Learned estimates of DFT results for known or invented materials (not first-principles results):

| compound | symmetry | theory | result |
|---|---|---|---|
| tetragonal FeAuRh₄ | P4/mmm | an ML model of the bands' velocities (r2SCAN, with PBEsol's spin-orbit correction) | r2SCAN plasma frequency 4.88 eV |
| tetragonal Sr₂RhAu₄Al₃ | P4̄m2 | ML-DFT (r2SCAN) | unscreened plasma frequency 4.17 eV |